Estimates, from a fitted model

# ML-estimated indentation hardness [GPa]; ML-estimated thermal conductivity κ [W/m·K]; ML-estimated formation enthalpy [eV/atom]; ML-estimated characteristic Debye temperature [K]; ML-estimated volume per atom [Å³/atom]
TaAuMoB (Im-3m, cubic), 9.0 21.4 -0.36 332 13.66
LiFeS2, 1.46 7.7 -0.92 294 19.40
La2LuVO7, 6.8 1.59 -3.50 376 14.29
CaFe1.76Ga10.24, 5.0 8.4 -0.23 336 17.34
Sc3Ga5O12, 14.7 8.1 -2.90 632 10.70
Y2Sn2S7, 3.20 1.07 -1.36 301 22.1
NPt2, 6.6 35.1 0.30 254 12.97
Ti5.061Ge2.477Al0.4481Si0.0139 (P6_3/mcm, hexagonal), 9.9 6.4 -0.66 458 16.22
Ca2Hf2SiW2C7, 13.8 11.8 -0.39 437 12.86
WN0.705P0.235, 16.1 18.6 -0.29 413 11.40
Co5Al3, 5.6 28.0 -0.39 510 11.71
BaIn2GeS6, 3.58 0.82 -1.08 237 24.9
Ho0.96Tb0.04WC2, 15.8 12.8 -0.45 440 12.80
Gd0.98Ce0.02AlSi, 4.37 2.87 -0.68 404 20.4
Sr3Se4, 1.90 1.22 -1.93 226 29.1
IrPTe, 13.9 15.3 -0.62 361 18.29